ML-r2SCAN+rVV10 predicts that Hg₂PoS (space group I4̄2d, tetragonal) has a formation energy of -0.09 eV/atom.
ML-r²SCAN gives PtAuF6 (space group P-1) (remark: without LO-TO splitting) a highest-frequency Γ mode without LO–TO splitting of 601 1/cm.
ML-r²SCAN predicts that the neutral v_{O} defect in Sr₃Cu₂IrS₆O₂₇ (space group P321, trigonal) (O-rich conditions) has a formation energy E_f of 1.38 eV.
ML-r2SCAN+rVV10 gives the Pb(100)/single-layer MoSSe (S side down) contact a rigid work of separation of 0.42 J/m2.
ML-r2SCAN+rVV10 predicts that the HfTe₂/single-layer MoSi₂N₄ contact has a rigid work of separation of 0.27 J/m2.
ML-r²SCAN gives Ir₃CN (space group P3̄m1, trigonal) a K_0 of 333 GPa.
ML-r2SCAN+rVV10 gives NiFeGd₃N₅ (310) (space group C2/m, monoclinic) an electron work function of 3.70 eV.
ML-r2SCAN+rVV10 with HSE06 band edges predicts that the andalusite-structured Al₂SiO₅(001)–AgMg(110) interface has an electron Schottky barrier of 2.59 eV.